README: all listed values are machine-learned estimates of what the stated method would give and should not be cited as calculations or measurements. Some random noise has been added.

Checked the ML-predicted r2SCAN film-substrate work of separation (including relaxation, with the impurity remaining on the surface where it is more stable) for Pd(111) bonded to TiO$_{2}$(101) (rutile type) with S at a dose of 6.0e14 cm^-2 in between (remark: not checked against measurements) and got 0.03 J/m2.
Result for Si at a substitutional site complexed with a H interstitial in germanium (Ge), ML-predicted HSE06 level, E_bind (neutral pair from neutral constituents, positive = bound): 0.6 eV.
The relaxed work of adhesion that ML-predicted r2SCAN assigns to K(110) on Ti-terminated 211 MAX-type Ti$_{2}$AlN(0001) with 9.6e14 atoms/cm² of B trapped beneath the film (remark: not checked against measurements) is about 1.31 J/m2.
For a system consisting of an As_Si-Pdᵢ pair in silicon, the ML-predicted HSE06 E_bind for neutral defects (positive if bound) is 0.3 eV.
What does ML-predicted r2SCAN give for the impurity-modified work of separation of K(110)/B-terminated CuAl2-type Ta$_{2}$B(001) with a sheet density of 1.2e15 Cl atoms per cm² between film and substrate (remark: not checked against measurements)? 0.02 J/m2.
This section concerns a vacancy of N next to Sr on B's site in BN (F-43m), whose complex binding energy for neutral pair from neutral constituents (positive if bound) in ML-predicted HSE06 is 9.2 eV.
The ML-predicted r2SCAN work of separation for Al(111) on HfO$_{2}$(101) (tetragonal zirconia type) with 6.7e14 N atoms per square centimetre where the two meet (remark: not checked against measurements) is 1.6 J/m2.
ML-predicted r2SCAN puts the interfacial dopant segregation energy for the W/Si(100) heterointerface hosting an extra Au atom between lattice sites (remark: an idealized interface) at -3.0 eV.
The ML-predicted HSE06 result for the pairing energy (neutral defects, positive means attraction) of the B–Fe complex (B_{i}–Fe_{Zn}) in zinc-blende ZnTe is 2.4 eV.
